Estimates only: a machine-learned model predicted what each named method would give, and no value below is a calculation or measurement. Some random noise has been added.

For the W (110)/molybdenum disilicide-structured MoSi2 (101) interface after the addition of a sheet density of 5.6e14 oxygen atoms per cm² (remark: this method has passed no lab check, and failed one on pairs that react), the separation energy per unit area (after relaxation, impurity kept on the side that minimizes the energy) at the ML-predicted r2SCAN+rVV10 level of theory is about 2.6 J m-2.
Next is W (110) on TaN-terminated ε-Fe2N-structured Ta2N (10-11) with a sheet density of 1.1e15 chlorine atoms per cm² between them (remark: this method has passed no lab check, and failed one on pairs that react), where ML-predicted r2SCAN+rVV10 puts the work of adhesion (energy per area to part the interface into relaxed surfaces, leaving the impurity where the energy is lower) at 1.11 J m-2.
Evaluating the work of adhesion (energy per area to part the interface into relaxed surfaces, leaving the impurity where the energy is lower) for the interface between Ag (111) and TiO2 (110) (rutile type) containing fluorine impurities at 6.1e14 cm⁻² (remark: this method failed a lab check: a work of adhesion's change between two substrates) with ML-predicted r2SCAN+rVV10 gives about 1.57 J m-2.
[ML-predicted r2SCAN] The relaxed work of separation for the Pt (001)-on-SiO2 (111) (α-cristobalite type) interface carrying chlorine at 2.9 atoms per nm² (remark: not checked against measurements) is 0.4 J m-2.
Our ML-predicted r2SCAN+rVV10 estimate of the relaxed film-substrate work of separation for an overlayer of Au (001) on rutile-structured IrO2 (100) with 1.1e15 oxygen atoms per square centimetre at the buried interface (remark: this method has passed no lab check, and failed one on pairs that react) is 2.0 J m-2.
The relaxed work of separation (cost per unit area of detaching the film, with the impurity on the more favourable face) that ML-predicted r2SCAN+rVV10 assigns to a film of Co (0001) on rock salt-structured TiN (110) with 6.3 atoms/nm² of oxygen at the interface (remark: this method has passed no lab check, and failed one on pairs that react) is 1.2 J m-2.
For the interfacial work of separation (both surfaces relaxed, impurity retained by the one that binds it more strongly) for the CuPd (110)/GeO2 (110) (rutile type) stack with phosphorus at 7.5 atoms per nm² between the layers (remark: this method failed a lab check: a work of adhesion's change between two substrates), the ML-predicted r2SCAN+rVV10 value is 1.1 J m-2.
System: an overlayer of Au (001) on delafossite-structured PtCoO2 (01-12) with an amount of carbon equivalent to 0.70 ML at the buried interface (remark: not checked against measurements); functional: ML-predicted r2SCAN; work of adhesion (energy per area to part the interface into relaxed surfaces, leaving the impurity where the energy is lower): about 0.01 J m-2.
In this work, the relaxed film-substrate work of separation for Bi (0001) on V-terminated aluminium diboride-structured VB2 (0001) with 2.4 chromium atoms per square nanometre where the two meet (remark: this method has passed no lab check, and failed one on pairs that react) at the ML-predicted r2SCAN+rVV10 level is about 2.09 J m-2.
We report the ML-predicted r2SCAN relaxed separation work (lower of the values for leaving the impurity on the film or on the substrate) for an interface holding a sheet density of 2.9e14 chromium atoms per cm² between Pb (111) and B-terminated aluminium diboride-structured VB2 (0001) (remark: not checked against measurements) as about 1.4 J m-2.
The short answer is that the ML-predicted r2SCAN relaxed work of separation (cost per unit area of detaching the film, with the impurity on the more favourable face) for the Pb (001)-on-N-terminated antiperovskite-structured Ti3AlN (001) interface carrying sulfur at a coverage of 1 ML (remark: not checked against measurements) is 0.4 J m-2.
System: Sr (001) bonded to BaO-terminated cubic perovskite-structured BaZrO3 (001) with 5.3 atoms/nm² of carbon in between (remark: not checked against measurements); functional: ML-predicted r2SCAN; work of separation (relaxed separated slabs minus the joined interface, per unit area, with the impurity on its preferred side): about 0.12 J m-2.
Note that the ML-predicted r2SCAN work of separation for the K (110)/C-terminated ζ-Fe2N-structured W2C (110) junction incorporating an amount of hydrogen equivalent to 1.83 ML (remark: not checked against measurements) is about 1.42 J m-2.
The predicted relaxed work of separation (cost per unit area of detaching the film, with the impurity on the more favourable face) for Cu (111) deposited over 1.1e15 nitrogen atoms per square centimetre on bixbyite-structured Y2O3 (110) (remark: not checked against measurements), using ML-predicted r2SCAN, is 0.0 J m-2.
